Surrogate-model predictions

Formula	Theory	Remark	W_sep [J/m²]
Bi3Se4(0001)/MoP(10-10) interface	estimated r²SCAN+rVV10	-	0.69
Ba2Nb5O9(001)/Pt(100) interface	estimated r²SCAN+rVV10	-	2.24
Al(111) bonded to Ga-terminated 211 MAX-type Ti2GaC(0001)	estimated r²SCAN+rVV10	this method has passed no lab check, and failed one on pairs that react	2.12
Ag2F(01-11)/Ti(10-11) interface	estimated r²SCAN+rVV10	-	3.86
P6/mmm BaAg5(0001) on Pm-3m HoTl(111)	estimated r²SCAN+rVV10	-	1.82
P-3m1 Ag2F(01-11) on P213 FeSi(110)	estimated r²SCAN+rVV10	this method failed a lab check: work of separation	1.92
YAg(111)/TaMoN(001) interface	estimated r²SCAN+rVV10	-	1.74
TmMg(100)/tetragonal HfO2(001) interface	estimated r²SCAN+rVV10	this method failed a lab check: work of separation	2.72
LiCl(100)/ScNiSb(110) interface	estimated r²SCAN+rVV10	-	0.5
Rb2PtC2(10-10)/Ca3Ti2O7(110) interface	estimated r²SCAN+rVV10	-	0.75
TiSi2(010) (Cmcm)/cubic HfO2(110) interface	estimated r²SCAN+rVV10	this method failed a lab check: work of separation	2.57
HoTl(100)/Al(100) interface	estimated r²SCAN+rVV10	-	2.32